formula & symmetry & theory & electron effective mass [m₀] \\
\hline
Sc₃GaS₆ & #25 & ML-r2SCAN+rVV10 & 0.88 \\